{"compound": "monoclinic C10H12N4O3", "space_group": "P21", "method": "ML-r²SCAN", "effective hole mass [m0]": 10.4}
{"compound": "Si6Ge6BH15NO", "space_group": "P-1", "method": "ML-r2SCAN+rVV10", "effective hole mass [m0]": 1.48}
{"compound": "monoclinic CaSeO4", "space_group": "Cm", "method": "ML-r²SCAN", "effective hole mass [m0]": 5.4}
{"compound": "tetragonal Ba2ReTcN6", "space_group": "P4mm", "method": "ML-r²SCAN", "effective hole mass [m0]": 1.58}